* Re12Si5 (#12): ML-r2SCAN compression modulus 315 GPa
* InxGa1−xSb (x = 0.5)/Al0.5625Ga0.4375As0.0625Sb0.9375 heterojunction, coherently strained to (110)-oriented GaSb: ML-HSE06+SOC (remark: this method failed a lab check) valence band discontinuity ΔEv (positive if higher in In0.5Ga0.5Sb) 0.5 eV
* In0.375Al0.625As/In0.25Al0.75As0.875Sb0.125 on GaAs(001): ML-HSE06+SOC (remark: this method failed a lab check) conduction band discontinuity ΔEc (positive if higher in In0.25Al0.75As0.875Sb0.125) -0.1 eV
* ZnAlMoO4 (#115), Mo_i center, in the growth that favours it most: ML-r2SCAN with HSE06 band edges (remark: further charges may be stable) energy of defect formation with the Fermi level at the gap centre 5.3 eV